# Approximate values from a learned model for materials that may not exist (not simulated directly)

[ML-r²SCAN] orthorhombic HfO4ScTl (space group No. 62), (001) facet: IP = 5.42 eV
[ML-HSE] trigonal Ca4Nb2O9 (space group No. 165): ion-clamped dielectric constant = 3.58
[an ML model of the study of a defect (r2SCAN+rVV10, against HSE06's band edges, with one trapped carrier's self-interaction removed)] LiCdTeCl (space group I212121), S on Cl's site (remark: further charges may be stable): E_form (mid-gap Fermi level, growth conditions favoring the defect) = 0.58 eV
[ML-HSE] tetragonal Cd2F7Rb2Tl (space group No. 139): ion-clamped dielectric constant = 2.45